trigonal BaRu$_2$O$_6$ (P$\bar{3}$1m) by ML-r2SCAN => electron mass m* in the basal (ab) plane 4.0 m0
tetragonal Sr$_2$BaSbBr$_3$ (P4/mmm) by ML-r2SCAN+rVV10 => electron mass m* in the basal (ab) plane 0.50 m0
trigonal CaCuTeO$_6$ (P312) by ML-r2SCAN => electron mass m* in the basal (ab) plane 5.6 m0
tetragonal NaGaH$_4$ (I4$_1$/a) by ML-r2SCAN => electron mass m* in the basal (ab) plane 0.53 m0
trigonal CoN$_2$F$_2$ (P$\bar{3}$m1) by ML-r2SCAN+rVV10 => electron mass m* in the basal (ab) plane 22.6 m0
Cs2KSb2Cl9 (P-3m1) by ML-r2SCAN+rVV10 => electron mass m* in the basal (ab) plane 0.80 m0
rhombohedral MgCa$_3$(CO$_3$)$_4$ (R$\bar{3}$) by ML-r2SCAN => electron mass m* in the basal (ab) plane 1.76 m0
Gd2NbO4(PO4) (I-4m2) by ML-r2SCAN => electron mass m* in the basal (ab) plane 2.14 m0
trigonal Ba$_3$CaBi$_2$O$_9$ (P$\bar{3}$m1) by ML-r2SCAN => electron mass m* in the basal (ab) plane 0.250 m0
CuMn2GaS4 (I-4) by ML-r2SCAN => electron mass m* in the basal (ab) plane 1.12 m0
KMo(VO4)2 (P-3) by ML-r2SCAN+U => electron mass m* in the basal (ab) plane 2.28 m0
tetragonal K$_2$Na$_2$SeO (P4mm) by ML-r2SCAN+rVV10 => electron mass m* in the basal (ab) plane 0.33 m0
tetragonal Ba$_2$LuO$_3$Cl (P4/nmm) by ML-r2SCAN => electron mass m* in the basal (ab) plane 0.50 m0
rhombohedral Zn$_4$Cd$_{12}$Ga$_8$Te$_5$Se$_{15}$ (R$\bar{3}$) by ML-r2SCAN+rVV10 => electron mass m* in the basal (ab) plane 0.188 m0
Zn2CrO4 (I41/amd) by ML-r2SCAN+U => electron mass m* in the basal (ab) plane 3.2 m0
rhombohedral CsNaGa$_2$Cl$_8$ (R$\bar{3}$) by ML-r2SCAN+rVV10 => electron mass m* in the basal (ab) plane 0.53 m0
Sr2CrF6 (P42/mnm) by ML-r2SCAN+U => electron mass m* in the basal (ab) plane 1.20 m0
rhombohedral CsK$_2$LaS$_4$ (R$\bar{3}$m) by ML-r2SCAN+rVV10 => electron mass m* in the basal (ab) plane 0.93 m0
Li3AlH6 (R-3) by ML-r2SCAN+rVV10 => electron mass m* in the basal (ab) plane 0.61 m0
trigonal SrTiTeO$_6$ (P312) by ML-r2SCAN+U => electron mass m* in the basal (ab) plane 0.70 m0
tetragonal Zr$_3$Au$_4$Sb$_4$ (I$\bar{4}$2m) by ML-r2SCAN => electron mass m* in the basal (ab) plane 0.59 m0
tetragonal La$_4$Mn$_3$O$_8$Cl$_2$ (I4/mmm) by ML-r2SCAN+U => electron mass m* in the basal (ab) plane 0.64 m0
ScAgF4 (I41/amd) by ML-r2SCAN => electron mass m* in the basal (ab) plane 0.67 m0
trigonal KGaSiO$_4$ (P31c) by ML-r2SCAN => electron mass m* in the basal (ab) plane 0.46 m0
rhombohedral Ce$_2$MgPdO$_6$ (R3) by ML-r2SCAN+U => electron mass m* in the basal (ab) plane 21.1 m0
rhombohedral Na$_3$Y$_3$TeSe$_8$ (R$\bar{3}$m) by ML-r2SCAN => electron mass m* in the basal (ab) plane 0.40 m0
tetragonal Cs$_2$PbI$_2$Br$_2$ (I4/mmm) by ML-r2SCAN+rVV10 => electron mass m* in the basal (ab) plane 0.246 m0
rhombohedral Mg$_4$HfW$_2$O$_{12}$ (R$\bar{3}$) by ML-r2SCAN => electron mass m* in the basal (ab) plane 2.75 m0
takedaite (Ca$_3$(BO$_3$)$_2$) by ML-r2SCAN => electron mass m* in the basal (ab) plane 0.63 m0
Cs2HgSnTe4 (I-42m) by ML-r2SCAN+rVV10 => electron mass m* in the basal (ab) plane 0.37 m0
hexagonal Li$_2$TaNbSe$_4$ (P$\bar{6}$m2) by ML-r2SCAN => electron mass m* in the basal (ab) plane 0.76 m0
LaF3 (R-3c) by ML-r2SCAN => electron mass m* in the basal (ab) plane 37 m0